Surrogate-model predictions

Task: estimate the ML-estimated r2SCAN+rVV10 result for a Fm-3m RbCl (110)/R-3m YOF (0001) stack.
Answer: work of interfacial separation 0.28 J/m²

Q: What does ML-estimated r2SCAN+rVV10 give for I4/mmm VNi3(001) on Pm-3m NbRh3(100)?
A: The work of interfacial separation is 5.16 J/m².

Task: estimate the ML-estimated r2SCAN+rVV10 result for an I4/mmm CaO2 (001)/P4/nmm SnO (001) stack.
Answer: work of interfacial separation 0.77 J/m²

Task: estimate the ML-estimated r2SCAN+rVV10 result for Pm-3m NbIr3(110) on R-3m CdCl2(0001) (remark: this method failed a lab check: work of separation).
Answer: work of interfacial separation 0.88 J/m²